Estimates, from a fitted model

Each compound, then its ML-estimated band gap [eV]
ordered TlSe0.5S1.5 is 1.69
Rb3HgBiPdSe5 is 1.30
ScKTe2O6 is 4.06
TaW2ClO9 is 3.37
Cs2NdAgI6 is 3.00
Ca9B3As4P3O19 is 3.76
Na4Ge3Cl2O9 is 4.83
BaTi0.5Hf0.5N2 is 1.82
Ge2F6S is 5.43
Al0.07Ga0.93N is 3.47
NaV0.95As0.05O3 (C2/c, no. 15) is 2.92
Nb2Te4Ge is 0.23
Ge0.7Se0.3Te is 0.60
Tl4P2O11 is 2.56
K2Mg4B4O11 is 6.54
Cs2PbBr1.91Cl4.09 (Fm-3m, no. 225) is 2.62